# Learned estimates of DFT results for real and hypothetical materials (not first-principles results)

(H3O)Al(H5O2)F5·2H2O (space group Pc, #7) by ML-HSE => estimated band-gap energy 8.5 eV
Be3TaO6 (space group R-3, #148) by ML-HSE => estimated band-gap energy 0.0 eV
NaSc3Ti8 (space group P-31m) by ML-HSE => estimated band-gap energy 0.0 eV
Mg2CdTeSe2 (space group Cmc2_1, #36) by ML-HSE => estimated band-gap energy 2.8 eV
CdMgFe4O7 (space group Cc, #9) by ML-HSE => estimated band-gap energy 1.5 eV
C8H20I4Ir2O2Pb (space group C2/c) by ML-HSE => estimated band-gap energy 2.7 eV
NaPr3Ge4O13 (space group P-1, #2) by ML-HSE (remark: 4f levels left out) => estimated band-gap energy 5.3 eV
In2Cu2MnCl6 (space group C2/m, #12) by ML-HSE => estimated band-gap energy 2.8 eV
CaV2SnBr7F6 (space group P1, #1) by ML-HSE06+D3 => estimated band-gap energy 1.7 eV
Cd2CoScPO3 (space group P4/nmm, #129) by ML-HSE => estimated band-gap energy 0.0 eV
BTaO4 (space group Pnma, #62) by ML-DD-r2SCANH with spin-orbit coupling => estimated band-gap energy 5.9 eV
Rb2LiCl3 (space group Pnma, #62) by ML-PBE0 => estimated band-gap energy 7.0 eV
Sc6Nb2C7 (space group Fm-3m, #225) by ML-HSE => estimated band-gap energy 0.0 eV
Sr2Au3SnAs4 (space group P-4m2, #115) by ML-HSE => estimated band-gap energy 0.0 eV
Ni3CoFeRuO8 (space group R3m) by ML-HSE => estimated band-gap energy 1.5 eV
SbRhPd (space group I4mm, #107) by ML-HSE => estimated band-gap energy 0.0 eV